Surrogate-model predictions

Formula	System	Method	Remark	Result
3C-SiC	nearest-neighbour pair of substitutional P on the C site and one Te atom in place of a host Si atom	ML-predicted HSE06	shallow levels aren't counted	ε(+2/+1) referenced to the valence band edge 1.88 eV
monoclinic HfO2	Br on O's site next to Te on O's site	ML-HSE06	shallow levels aren't counted	transition level above valence band (+3/+1) 1.93 eV
α-Al2O3	Mg on Al's site next to Ta on Al's site	ML-estimated HSE06	-	binding energy, neutral complex from neutral partners 5.81 eV